Machine-learning estimates, not calculations

- 4H-SiC, defect pair of N incorporated on the C sublattice and a Mn interstitial: estimated HSE06 hybrid DFT binding energy (Fermi energy at the conduction band edge, > 0 is attractive) 1.01 eV
- 2H-WS2, defect pair of Se incorporated on the S sublattice and a vacancy on the W sublattice: estimated HSE06 hybrid DFT binding energy (Se_S^0 + V_W^-1 -> (Se_S-V_W)^-1, > 0 is attractive) 0.19 eV